ML-r²SCAN predicts that Ti2InN [R3m, #160] has an Im ε_inter at ħω = 1 eV of 29.1.
ML-r²SCAN predicts that Ca3In2Ga2 [Immm, #71] has an Im ε_inter at ħω = 1 eV of 18.6.
ML-r²SCAN predicts that Sr2MgAu [Amm2, #38] has an Im ε_inter at ħω = 1 eV of 27.9.
ML-r²SCAN gives Ni2Pd4Pt3 [Cmmm, #65] an Im ε_inter at ħω = 1 eV of 53.0.
ML-r²SCAN predicts that Ga3Ge5 [P-62m, #189] has an Im ε_inter at ħω = 1 eV of 33.4.
ML-r²SCAN predicts that Ti5GaCuPt [I4/mmm, #139] has an Im ε_inter at ħω = 1 eV of 42.3.
ML-r²SCAN predicts that SrRu2InGa [I4mm] has an Im ε_inter at ħω = 1 eV of 30.5.
ML-r²SCAN+rVV10 gives La2NiSn4 [P-4m2, #115] an Im ε_inter at ħω = 1 eV of 25.2.
ML-r²SCAN predicts that Y2Au7As [P-4m2, #115] has an Im ε_inter at ħω = 1 eV of 40.1.
ML-r²SCAN+rVV10 predicts that Y6SbS5 [C2/m] has an Im ε_inter at ħω = 1 eV of 17.1.
ML-r²SCAN predicts that HfSr2SiB [I4mm] has an Im ε_inter at ħω = 1 eV of 13.1.
ML-r²SCAN predicts that CaY6SbS7 [F-43m] has an Im ε_inter at ħω = 1 eV of 7.7.